Surrogate-model predictions

| Compound | Functional | Remark | Work of separation [J/m²] |
|---|---|---|---|
| orthorhombic BaTiO$_3$(010)/orthorhombic Sb$_2$Se$_3$(100) stack | ML-r2SCAN+rVV10 | - | 0.53 |
| tetragonal Ta$_3$B$_2$(110)/hexagonal TaS$_2$(0001) stack | ML-r2SCAN+rVV10 | - | 2.93 |
| Pm-3m TiRe(111) on Im-3m K(110) | ML-r2SCAN+rVV10 | - | 1.22 |
| cubic KTaO$_3$(110)/rhombohedral NaInS$_2$(10$\bar{1}$4) stack | ML-r2SCAN+rVV10 | - | 0.6 |
| trigonal Co$_2$AlSi$_2$(0001)/α-Bi$_2$Ti$_4$O$_{11}$(201) stack | ML-r2SCAN+rVV10 | this method failed a lab check: work of separation | 1.14 |
| C15 YPt$_2$(110)/tetragonal Si$_3$Ge(112) [diamond structure (110)] stack | ML-r2SCAN+rVV10 | this method failed a lab check: work of separation | 2.82 |
| trigonal PtSe$_2$(0001)/cubic MgAg(100) stack | ML-r2SCAN+rVV10 | - | 1.32 |
| potassium tetrachloroplatinate (001) on titanium trisulfide (001) | ML-r2SCAN+rVV10 | - | 0.19 |
| Cr(110) on Y-ended YB2(11−21) (aluminium diboride structure) | ML-r2SCAN+rVV10 | this method has passed no lab check, and failed one on pairs that react | 2.36 |
| tetragonal Ti$_2$N(110)/cubic Sr$_3$SnO(110) stack | ML-r2SCAN+rVV10 | - | 1.71 |
| cubic LaZn(100)/triclinic CaGe$_2$O$_5$(100) stack | ML-r2SCAN+rVV10 | this method failed a lab check: work of separation | 2.84 |
| rock-salt LiH(100)/tetragonal La$_2$O$_2$Te(103) stack | ML-r2SCAN+rVV10 | - | 0.44 |
| hexagonal FeSn(10$\bar{1}$0)/fcc Pt(110) stack | ML-r2SCAN+rVV10 | - | 3.76 |
| CoAl(110) on Zr-ended SrZrO3(101) (orthorhombic perovskite structure) | ML-r2SCAN+rVV10 | this method failed a lab check: a work of adhesion's change between two substrates | 1.68 |
| fcc Ag(110)/orthorhombic Ru$_5$Si$_3$(110) stack | ML-r2SCAN+rVV10 | - | 3 |
| P63/mmc Pt2B(0001) on Fm-3m PmPo(100) | ML-r2SCAN+rVV10 | - | 2.43 |
| Fm-3m ZrO2(110) on P63mc ZnO(11-20) | ML-r2SCAN+rVV10 | - | 1.62 |
| tetragonal Sm$_2$O$_2$Te(101)/rhombohedral BaTiF$_6$(10$\bar{1}$0) stack | ML-r2SCAN+rVV10 | - | 0.64 |
| Pm-3m Ba3SnO(111) on P-4m2 Si3Ge(110) [diamond structure (100)] | ML-r2SCAN+rVV10 | this method failed a lab check: work of separation | 1.85 |
| cubic LuPd(111)/trigonal SnS$_2$(0001) stack | ML-r2SCAN+rVV10 | this method failed a lab check: work of separation | 3.55 |
| cubic TiIr$_3$(100)/hcp Er(10$\bar{1}$0) stack | ML-r2SCAN+rVV10 | - | 4.83 |
| Fm-3m CoSi2(111) on Im-3m Li(110) | ML-r2SCAN+rVV10 | - | 2.34 |
| cubic MnS(100)/orthorhombic MgSiN$_2$(100) stack | ML-r2SCAN+rVV10 | - | 1.16 |
| tetragonal Ga$_2$Te$_5$(121)/rock-salt NiO(100) stack | ML-r2SCAN+rVV10 | - | 0.72 |
| bcc Cs(100)/α-Ti$_3$SiC$_2$(10$\bar{1}$2) stack | ML-r2SCAN+rVV10 | - | 0.92 |
| α-V$_2$C(010)/monoclinic Pt$_5$Se$_4$(001) stack | ML-r2SCAN+rVV10 | - | 2.74 |
| fcc Co(111)/tetragonal GeO$_2$(100) stack | ML-r2SCAN+rVV10 | this method failed a lab check: work of separation | 1.29 |
| orthorhombic BaCeO$_3$(001)/cubic HfO$_2$(110) stack | ML-r2SCAN+rVV10 | - | 2.35 |
| orthorhombic Ti$_6$Ge$_5$(010)/hexagonal GaN(11$\bar{2}$0) stack | ML-r2SCAN+rVV10 | this method failed a lab check: work of separation | 2.47 |
| monoclinic XeF$_3$(11$\bar{1}$)/cubic PbS(100) stack | ML-r2SCAN+rVV10 | - | 1.17 |
| tungsten mononitride (101̄0) on RbLaS₂ (0001) | ML-r2SCAN+rVV10 | this method failed a lab check: work of separation | 0.28 |
| cubic FeNi$_3$(111)/hexagonal WN(0001) stack | ML-r2SCAN+rVV10 | - | 5.54 |